Estimates, from a fitted model

Each compound, then its ML-estimated Debye characteristic temperature [kelvins]
BaCuSb, 250
MnBr [F-43m, #216], 170
Pb0.2Sn0.8Se0.1Te0.9, 190
CdPt3N, 204
Zr2SbN2, 339
K9Zr3As2N3O11, 323
Lu0.39MnSc0.61Si, 410
SrSi3Al, 398